Surrogate-model predictions

{"compound": "film of P4/nmm InBi (102) on I4/mcm Pt3Ge (101)", "method": "ML-predicted r2SCAN+rVV10", "separation work [J/m²]": 1.73}
{"compound": "film of Cmce CoGe2 (111) on I4_1/a SrZnF4 (001)", "method": "ML-predicted r2SCAN+rVV10", "remark": "this method failed a lab check: work of separation", "separation work [J/m²]": 0.41}